Estimates, from a fitted model

# ML-estimated bandgap [eV]
Na₃NdGe₂O₇ is 4.67
Ba₂LaInSe₁.₅Te₃.₅ is 1.64
ZnCu₂O₃ is 1.35
Ga₀.₉₆Co₀.₀₄N is 2.96
Rb₃TaS₄ is 3.35
Rb₂Ga₃AgSe₆ is 1.92
BaGdGaCu3O7 is 1.80
In1.56Co0.44O2.28N0.66 is 1.77
Nd₂S₂O₇ is 6.02
K₄Hf₃Se₁₃.₉₆Te₀.₀₄ is 1.93
Sc₀.₉In₀.₁AgTe₂ is 0.75
Sm₂MoCoO₆ is 0.64
CaSr(TeO₄)₂ is 3.69
In₂Ge₂Te₄Se is 0.84
LiMn₂FeO₄ is 1.99
In2HgSe2S2 is 1.59